formula & space group & method & remark & estimated energy gap [eV] \\
\hline
Ge11H12O6 & #2 & ML-HSE06 & - & 2.9 \\
HgGa2O4 & #82 & ML-HSE06 & - & 2.6 \\
K6Na2Pm3AlO8 & #164 & ML-HSE06 & 4f levels left out & 0.0 \\
PbZr15S32 & #147 & ML-PBE0 & - & 1.7 \\